Estimated by a model fitted to DFT

ScGe₂(010) on ScAl₃(100) by surrogate r2SCAN+rVV10 → W_sep 2.5 J/m2
Fm-3m ZrN(100) on P6/mmm LaZn5(0001) by surrogate r2SCAN+rVV10 → W_sep 1.8 J/m2
Ti₂AlC(0001) on Ti(10-11) by surrogate r2SCAN+rVV10 → W_sep 4.3 J/m2
Cr(110) bonded to B-terminated VB₂(0001) (aluminium diboride structure) by surrogate r2SCAN+rVV10 (remark: this method has passed no lab check, and failed one on pairs that react) → W_sep 5.3 J/m2